Estimated by a model fitted to DFT

Crystal & Theory & Remark & Result \\
\hline
hexagonal LaGa$_{2}$(0001) grown on vacancy-ordered double perovskite Cs$_{2}$ZrCl$_{6}$(111) & surrogate r2SCAN+rVV10 & this method failed a lab check: work of separation & work of separation (WoS) 0.7 J m-2 \\
cubic ZrMo$_{2}$(111) grown on B2 TbMg(100) & surrogate r2SCAN+rVV10 & - & work of separation (WoS) 3.35 J m-2 \\
cubic Fe$_{4}$N(110) grown on L10 MnPt(101) & surrogate r2SCAN+rVV10 & - & work of separation (WoS) 3.6 J m-2 \\
orthorhombic Pd$_{3}$S(001) grown on tetragonal CuGaS$_{2}$(101) & surrogate r2SCAN+rVV10 & this method failed a lab check: work of separation & work of separation (WoS) 1.53 J m-2 \\
tetragonal BaWO$_{4}$(001) grown on cubic CaO(100) & surrogate r2SCAN+rVV10 & - & work of separation (WoS) 0.66 J m-2 \\
P63/mmc C(0001) on I-42d AgGaS2(110) & surrogate r2SCAN+rVV10 & this method failed a lab check: work of separation & work of separation (WoS) 0.23 J m-2 \\
body-centered tetragonal In(001) grown on rhombohedral GaF$_{3}$(10$\bar{1}$4) & surrogate r2SCAN+rVV10 & this method failed a lab check: work of separation & work of separation (WoS) 0.51 J m-2 \\
cubic YPd$_{3}$(110) grown on cubic ScSb(100) & surrogate r2SCAN+rVV10 & - & work of separation (WoS) 2.56 J m-2 \\
α-Pt$_{2}$Si(100) grown on tetragonal PbClF(001) & surrogate r2SCAN+rVV10 & this method failed a lab check: work of separation & work of separation (WoS) 0.45 J m-2 \\
tetragonal Ti$_{4}$O$_{5}$(100) grown on tetragonal MgSiAs$_{2}$(110) & surrogate r2SCAN+rVV10 & this method failed a lab check: work of separation & work of separation (WoS) 1.4 J m-2 \\
I41/a CaMoO4(001) on Fm-3m SrO(100) & surrogate r2SCAN+rVV10 & - & work of separation (WoS) 0.71 J m-2 \\
chalcopyrite AgGaTe$_{2}$(101) grown on cubic SrS(100) & surrogate r2SCAN+rVV10 & - & work of separation (WoS) 0.34 J m-2 \\
P-3m1 NiTe2(0001) on P6/mmm YCu5(0001) & surrogate r2SCAN+rVV10 & - & work of separation (WoS) 1.83 J m-2 \\
MAX-phase V$_{2}$GaC(10$\bar{1}$0) grown on tetragonal SnO$_{2}$(100) & surrogate r2SCAN+rVV10 & this method failed a lab check: work of separation & work of separation (WoS) 1.65 J m-2 \\
cubic PtP$_{2}$(100) grown on cubic CoO(100) & surrogate r2SCAN+rVV10 & - & work of separation (WoS) 1.02 J m-2 \\
P-3m1 CaMg2N2(10-11) on P-3m1 MgAl2C2(10-11) & surrogate r2SCAN+rVV10 & - & work of separation (WoS) 2.75 J m-2 \\
Pm-3m YbHg(110) on P-3m1 SrMg2As2(0001) & surrogate r2SCAN+rVV10 & this method failed a lab check: work of separation & work of separation (WoS) 1.27 J m-2 \\
cubic BaMoO$_{3}$(100) grown on cubic HfPdSn(100) & surrogate r2SCAN+rVV10 & this method failed a lab check: work of separation & work of separation (WoS) 1.75 J m-2 \\
pyrochlore Gd$_{2}$Sn$_{2}$O$_{7}$(110) grown on tetragonal HfO$_{2}$(100) & surrogate r2SCAN+rVV10 & - & work of separation (WoS) 1.78 J m-2 \\
I41/amd YSi2(001) on Fm-3m Rb2Te(110) & surrogate r2SCAN+rVV10 & this method failed a lab check: work of separation & work of separation (WoS) 0.45 J m-2 \\
RuAl(110)/Ti-terminated PbTiO$_{3}$(100) (tetragonal perovskite structure) stack & surrogate r2SCAN+rVV10 & this method failed a lab check: a work of adhesion's change between two substrates & interfacial cleavage energy 1.88 J m-2 \\
Pnma Ni2Ge(001) on P-6m2 WC(10-10) & surrogate r2SCAN+rVV10 & - & work of separation (WoS) 4.31 J m-2 \\
hexagonal NbAu$_{2}$(10$\bar{1}$0) grown on β-W(111) & surrogate r2SCAN+rVV10 & - & work of separation (WoS) 5.98 J m-2 \\
hexagonal Mg(10$\bar{1}$0) grown on cubic TbHg(111) & surrogate r2SCAN+rVV10 & - & work of separation (WoS) 1.7 J m-2 \\
Fd-3m YRh2(100) on Fm-3m MgS(100) & surrogate r2SCAN+rVV10 & this method failed a lab check: work of separation & work of separation (WoS) 1.43 J m-2 \\
hexagonal Pt$_{2}$Ge(10$\bar{1}$0) grown on ferroelectric orthorhombic ZrO$_{2}$(110) & surrogate r2SCAN+rVV10 & this method failed a lab check: work of separation & work of separation (WoS) 1.38 J m-2 \\
L10 MnPt(101) grown on tetragonal CdAs$_{2}$(110) & surrogate r2SCAN+rVV10 & this method failed a lab check: work of separation & work of separation (WoS) 1.63 J m-2 \\
Pnma Ni2Ge(001) on Pm-3m TmAu(100) & surrogate r2SCAN+rVV10 & - & work of separation (WoS) 3.64 J m-2 \\
trigonal Ta$_{2}$C(01$\bar{1}$1) grown on hexagonal Cr$_{2}$AlC(0001) & surrogate r2SCAN+rVV10 & - & work of separation (WoS) 4.83 J m-2 \\
trigonal SrMg$_{2}$Sb$_{2}$(0001) grown on orthorhombic FeP$_{2}$(001) & surrogate r2SCAN+rVV10 & - & work of separation (WoS) 1.37 J m-2 \\
tetragonal TiGa$_{3}$(001) grown on rhombohedral Bi(0001) & surrogate r2SCAN+rVV10 & - & work of separation (WoS) 1.12 J m-2 \\
cubic CoSi(100) grown on L12 HfIr$_{3}$(100) & surrogate r2SCAN+rVV10 & - & work of separation (WoS) 4.74 J m-2 \\